Estimates, from a fitted model

Columns: ML-estimated fundamental band gap [electron volts]; ML-estimated volume per atom [Å³]
Cs4ZnSb2Cl12 | 3.02 31.9
C5H7ZnO7 | 5.07 9.66
LiNb0.64Ta0.36O3 | 3.94 10.55
tetragonal RbNdTiO4 (space group P4/nmm) | 3.95 14.77
Sc2CuS4 | 1.13 19.47
SnSe1.2S0.8 | 1.51 24.7
CoBrO | 2.49 17.68
Ga4PbS6.95O0.05 | 3.03 22.7
MgSi0.94Ge0.06O3 | 7.95 9.99
ZnSc2S3.63Se0.37 | 1.99 20.8
CsCu2TeS6 | 1.82 24.4
Cs2CN2 | 3.92 24.6
CaS3 | 2.41 21.3
AgAs2In3Se2 | 0.50 27.4
Cu2SrMoO6 | 2.21 13.53
P2SiS | 1.54 20.7
Ba3Tm8O15 | 5.01 14.74
Y2Mn3Cd4Te6S4 | 1.23 26.7
Na2SI6 | 1.72 37.1
Ag2BeSnTe4 | 0.91 29.3
LaCo2AuO6 | 1.22 11.61
Na2Tm2RuSe6 | 0.82 23.8
CdH4Br3N | 4.11 17.92
CoW2Cl3O18 | 2.88 14.60